a-In₀.₈₅Ta₀.₁₃Zr₀.₀₂O₁.₁₃₃N₀.₃₃₈
functional: ML-r2SCAN with HSE06's shift
remark: a learned potential made the glass; this method failed a lab check
predicted E_g (Tauc): 2.26 eV

GaAl3P4 (P-43m), P on Ga's site
functional: ML-HSE06
remark: further charges may be stable
(−/0) CTL above the VBM: 2.20 eV